rhombohedral Na₇O₆Ta (R3, #146); ML-r2SCANh; static permittivity 8.3
orthorhombic Au₄B₆Na₁₀S₃₅ (Pmn2₁, #31); ML-r2SCAN+rVV10 (remark: without LO-TO splitting); top optical phonon 795 cm⁻¹
Sc₅Sn₃/Si(111) metal-semiconductor junction, with Sb segregated at the interface; ML-r2SCAN with HSE06 band edges (remark: this method failed a lab check); electron barrier 0.21 eV
Mn42Ga14Ni7H15 (I4mm); ML-HSE06; predicted band gap 0.00 eV